Within ML-r2SCAN+rVV10, bilayer NaB(OH)4 (remark: this method failed a lab check) is found to have a work of separation of 0.563 J/m².